Approximate values from a learned model for known or invented materials (not simulated directly):

Within ML-r²SCAN+rVV10, a rhombohedral thallium(I) hexafluorophosphate(011̄2) slab (space group R3̄) is found to have an ionization energy of 8.7 eV.

Within ML-r2SCAN, an orthorhombic VZnNa₂O₄(100) slab (space group Pmn2₁) is found to have an ionization energy of 2.9 eV.

Within ML-r2SCAN, a tetragonal tin(IV) nitride(001) slab (space group I4̄2m) is found to have an ionization energy of 5.6 eV.

The (010) surface of CsCuZnSe2 (space group Cmme) was studied in ML-r²SCAN+rVV10, where its ionization energy equals 2.6 eV.